Estimates, from a fitted model

For each compound: ML-estimated Young modulus [GPa]; ML-estimated thermal conductivity [W/(m K)]; ML-estimated volume per atom [Å³ per atom]; ML-estimated polycrystalline shear modulus [GPa]
BrPd = 30.9 8.1 22.7 11.5
ZnH5C4O9 = 36.1 1.85 10.07 14.2
Ti0.5V0.5C = 481 31.9 9.72 203
Mn5Ni = 183 13.5 12.91 71
Hf4Cd6Sb2S17 = 59 0.80 22.5 23.0
V0.89Al0.11 = 155 10.3 14.03 59
Au2Se3 = 35.7 1.28 23.5 13.6
Ta0.93V0.07C = 513 33.1 10.94 220
NiGa2Yb (Cmcm) = 109 20.3 16.94 40.7
Zn8Co5 = 146 25.7 12.95 54
Nb0.9Ni0.1C0.994 = 427 21.9 11.06 174
PrCd8Fe4 = 93 10.3 18.92 34.5
VTiC = 272 31.4 11.83 106
Ta0.54Fe0.37Mg0.072Al0.018 = 232 9.2 15.25 86
BaIr0.95Ru0.05O3 = 122 2.14 13.84 45.2
AlNa = 38.3 12.5 22.8 15.6